Approximate values: calculated results with some random noise added.

Note that the approximate HSE06 migration barrier (along [0 0 1]) for diffusion of interstitial K in rutile tin(IV) oxide (P4$_2$/mnm, charge state +1) is 0.06 eV.
Applied to V$_{\mathrm{Zr}}$-mediated Y$_{\mathrm{Zr}}$ diffusion in monoclinic zirconium(IV) oxide (P2$_1$/c, charge state -5) (remark: The guest and the vacancy have formal charges of one sign, so they may repel, and be kept together only by the definition), approximate r2SCAN gives the migration barrier (along [0 0 1]) as 2.20 eV.
The table lists the approximate HSE06 migration barrier (in all three dimensions) for Li migration by the interstitial mechanism in Y2O3 (Ia-3, bixbyite, charge +1) as 0.59 eV.
Applied to diffusion of interstitial Hf in InP (indium monophosphide) (charge state +2), approximate r2SCAN gives the migration barrier (in all three dimensions) as about 1.1 eV.
The approximate HSE06 value of the migration barrier (in all three dimensions) for V$_{\mathrm{C}}$-mediated Sn$_{\mathrm{C}}$ diffusion in diamond-cubic carbon (Fd$\bar{3}$m, charge state -2) (remark: r2SCAN's barrier changed by -0.90 eV from the smaller supercell to the larger, so it may not be converged in the cell's size) is about 10.25 eV.
The migration barrier (in all three dimensions) for V$_{\mathrm{Zn}}$-mediated Mg$_{\mathrm{Zn}}$ diffusion in zinc-blende ZnS (F$\bar{4}$3m, charge state -2), according to approximate HSE06, is 1.13 eV.
For Mg migration by the interstitial mechanism in ZnS (F-43m, zinc-blende, charge +2), we find the approximate r2SCAN migration barrier (in all three dimensions) to be 0.96 eV.
Evaluating the migration barrier (along [0 0 1]) for diffusion of interstitial Mo in α-quartz germanium(IV) oxide (P3$_1$21, charge state +2, unpaired electrons: 2) with approximate HSE06 gives about 1.77 eV.
Here the migration barrier (along [0 0 1]) for Sn migration by the interstitial mechanism in Si3N4 (P63/m, β-phase, charge 0) is given by approximate r2SCAN as 0.1 eV.
In approximate r2SCAN, the migration barrier (within the (0 0 1) plane) associated with Si migration by the interstitial mechanism in BeO (P63mc, wurtzite, charge +4) (remark: In r2SCAN another form that isn't compact lies up to 0.5 eV below the one that the barrier counts from) is about 2.49 eV.
Applied to diffusion of interstitial H in cuprite red copper oxide (Pn$\bar{3}$m, charge state -1) (remark: The lowest form's or the saddle's largest moves, in the smaller cell and then in HSE06, add up to over 0.8 Å, so HSE06's value is less sure), approximate HSE06 gives the migration barrier (in all three dimensions) as about 0.3 eV.
